Surrogate-model predictions

1. Pm-3m VRh3(110) on Fm-3m ThO2(110): ML-predicted r²SCAN+rVV10 (remark: this method failed a lab check: work of separation) work of separation 2.42 J/m2
2. film of SrSn(010) (Cmcm) on V2C(010) (Pbcn): ML-predicted r²SCAN+rVV10 work of separation 1.99 J/m2